Machine-learning estimates, not calculations

Task: estimate the surrogate r2SCAN+rVV10 result for CrO2 (101) grown on TbHg (100).
Answer: work of separation 4.59 J/m²